Estimates, from a fitted model

Columns: ML-estimated forbidden gap [electron volts]; ML-estimated formation enthalpy [eV atom⁻¹]; ML-estimated volume per atom [Å^3]
Ca3O14 | 2.06 -1.09 13.7
BiOSSeY | 0.60 -1.81 22
Cs8GaS6 | 2.87 -1.33 38
CsGd9Hg4Se18 | 1.61 -1.61 28
Zn2NCl0.52Br0.48 | 3.18 -0.70 17.5
ZrTl2Pb0.9Sn0.1S4 (C2/c) | 1.45 -0.94 25
Cr0.06La0.94ZnSbO | 0.64 -1.84 21
La1.98Gd0.02Co2Te2O3 | 1.20 -2.09 18.5
Cs3S8VW2 | 1.22 -1.09 29
F13Ge2LaNi2O | 5.45 -2.84 12.8
Ba0.2Cu0.8CSI0.04N | 3.40 -0.08 19.0
Ti0.2Ru0.8O2 | 0.52 -1.52 10.6
Pr0.76La0.24MnO3 | 1.29 -2.96 12.1
Pr4Sb1.8V0.2O11 | 3.44 -3.05 14.2
Ba5S4Se | 3.53 -2.39 33
GaKSe6Sn2 | 2.01 -0.71 29